## In2O3(0001) (corundum structure) covered by CoAl(110)
ML-r2SCAN+rVV10 with HSE06 band edges results
n-type barrier height: -0.56 eV

## amorphous Si-Ta-O-N (cation ratio Si:Ta = 83:17, N/(N+O) = 0.18)
ML-r2SCAN results
remark: a learned potential made the glass
formation energy: -2.50 eV/atom

## Mg2Au on BP(001)
ML-r2SCAN results
interface energy: 0.90 J m⁻²

## Si/AlP0.8125As0.1875, strained to Ge (001)
ML-HSE06 with spin–orbit coupling results
remark: this method failed a lab check
valence-band offset (Si minus AlAs0.1875P0.8125): 0.64 eV

## LaPd3 on top of GaAs(110)
ML-r2SCAN with HSE06 band edges results
remark: this method failed a lab check
n-type barrier height: 0.69 eV

## phosphorene monolayer in contact with Hf(0001)
ML-r2SCAN+rVV10 results
energy per unit area to separate the interface into unrelaxed slabs: 5.05 J m⁻²

## BaNiAs2O7 in P-1, (10-1) surface
ML-r2SCAN results
γ_surf: 0.52 J m⁻²

## amorphous Ag–As (44 at.% Ag and 56 at.% As)
ML-r2SCAN with HSE06's shift results
remark: a learned potential made the glass; this method failed a lab check
predicted band gap energy by the Tauc method: 0.66 eV

## GaBeCuSe3 in Cm, no. 8, substitutional N on the Se site (N_Se)
ML-r2SCAN with HSE06 band edges results
remark: further charges may be stable
acceptor ionization energy (0/-1): 0.05 eV

## amorphous Hf49Al28Mg23 oxide
ML-r2SCAN+rVV10 results
remark: a learned potential made the glass
formation energy: -3.46 eV/atom

## Al2InSbAs2 in Cmc2_1, no. 36, missing Sb atom (v_Sb), under the most favorable growth conditions for the defect
ML-r2SCAN with HSE06 band edges results
remark: further charges may be stable
midgap formation energy: 2.43 eV

## MoB(112) (α-MoB type) covered by Cr(110)
ML-r2SCAN+rVV10 results
remark: this method failed a lab check
work of interfacial separation per unit area: 4.48 J m⁻²

## Cmcm Hf3AlN(001) on P63mc ZnS(10-10) [4H polytype]
ML-r2SCAN+rVV10 with HSE06 band edges results
remark: this method failed a lab check
n-type barrier height: 0.91 eV

## NiFe3Y4 in P4/mmm, no. 123
ML-r2SCAN results
ΔE_f: 0.08 eV/atom

## BiRh8 in I4/mmm, no. 139
ML-r2SCAN results
predicted VBM–CBM gap: 0.00 eV

## Al2GaInO6(021) surface in Cm, no. 8, from the bulk band edges
ML-r2SCAN results
IP: 7.83 eV

## ZrSe2 monolayer in contact with VSe2
ML-r2SCAN+rVV10 results
energy per unit area to separate the interface into unrelaxed slabs: 0.27 J m⁻²

## PdTi15Sn4O40 in P-1
ML-G0W0 with spin-orbit coupling results
predicted VBM–CBM gap: 2.95 eV

## MgIn3 in P63/mmc
ML-r2SCAN results
remark: without LO-TO splitting
highest phonon wavenumber at q = 0 (without LO–TO splitting): 186 cm⁻¹

## IrMnF5 in C2/c, no. 15
ML-r2SCAN results
effective mass of holes: 4.1 m_0

## AcP in Fm-3m
ML-HSE06 results
low-frequency dielectric constant: 49.7

## K2AuP in Cmcm, Ba on Au's site
ML-r2SCAN+rVV10 with HSE06 band edges results
remark: further charges may be stable
trap level E_t − E_v (+1/0): 1.39 eV

## NbTaK2O6 in Amm2, no. 38
ML-r2SCAN results
shear modulus G: 78 GPa

## NbIr on AlN(10-10)
ML-r2SCAN with HSE06 band edges results
remark: this method failed a lab check
n-type barrier height: 2.80 eV